Crystal	Symmetry	Case	Method	Heat of solution from its element [eV]
Mn (manganese)	P4₁32	isolated Ag solute atom	ML-r2SCAN meta-GGA	0.52
bct indium	-	isolated Hf solute atom	ML-r2SCAN meta-GGA	0.12
bcc niobium	-	isolated Sb solute atom	ML-r2SCAN meta-GGA	-1.06
A15 tungsten	-	isolated Hf solute atom	ML-r2SCAN meta-GGA	0.24